Surrogate-model predictions

estimated r2SCAN+rVV10 predicts that Fm-3m Cu(110) on C2/m As₂Te₃(100) (remark: this method failed a lab check: work of separation) has an ideal work of separation of 1.13 J m⁻². estimated r2SCAN+rVV10 gives P6₃/mmc Ru(0001) on Pnma PdGe(111) an ideal work of separation of 3.64 J m⁻². estimated r2SCAN+rVV10 gives Cmc2₁ WP₂(010) on P6₂22 NbGe₂(10-11) an ideal work of separation of 2.17 J m⁻². estimated r2SCAN+rVV10 gives Fd-3m HfMo2(110) on Cmcm YSi(001) an ideal work of separation of 3.02 J m⁻². estimated r2SCAN+rVV10 predicts that K(110) deposited on polar orthorhombic hafnia-structured HfO₂(210) (remark: this method failed a lab check: a work of adhesion's change between two substrates) has an ideal work of separation of 0.85 J m⁻². estimated r2SCAN+rVV10 predicts that Ba(110) deposited on LaGaO₃(120) (remark: this method failed a lab check: a work of adhesion's change between two substrates) has an ideal work of separation of 1.59 J m⁻². estimated r2SCAN+rVV10 gives Pm-3m TbMg(111) on P42/nmc Nb4O5(100) an ideal work of separation of 3.21 J m⁻². estimated r2SCAN+rVV10 gives P-4m2 Ga₂AsP(100) [zincblende (110)] on F-43m ZnS(110) an ideal work of separation of 1.68 J m⁻². estimated r2SCAN+rVV10 predicts that Fd-3m YNi2(110) on R-3m PdCoO2(0001) has an ideal work of separation of 5.03 J m⁻². estimated r2SCAN+rVV10 gives Pt(001) deposited on W₅Si₃(101) (remark: this method has passed no lab check, and failed one on pairs that react) an ideal work of separation of 4.86 J m⁻². estimated r2SCAN+rVV10 predicts that Pnma LaYO3(001) on P21/c Sr2B2O5(001) has an ideal work of separation of 1.06 J m⁻². estimated r2SCAN+rVV10 gives V(110) on ZnAl2O4(001) (spinel structure) (remark: this method failed a lab check: a work of adhesion's change between two substrates) an ideal work of separation of 1.81 J m⁻².